Surrogate-model predictions

ML-hybrid DFT (HSE06) predicts that a defect pair of substitutional lanthanum on the hafnium site and substitutional sodium on the hafnium site (La_Hf–Na_Hf) in HfO₂ (Pca2₁) (remark: shallow levels aren't counted) has a (-/2-) level relative to the valence band maximum of 1.25 eV. ML-predicted hybrid DFT (HSE06) gives a defect pair of substitutional beryllium on the aluminum site and a chromium interstitial defect (Be_Al–Crᵢ) in AlN (remark: shallow levels aren't counted) an acceptor ionization energy (0/-) of 4.58 eV. estimated hybrid DFT (HSE06) gives a defect pair of a lanthanum substitutional and a chromium interstitial defect (La_Si–Crᵢ) in Si (remark: shallow levels aren't counted) a (+/0) level relative to the valence band maximum of 0.68 eV.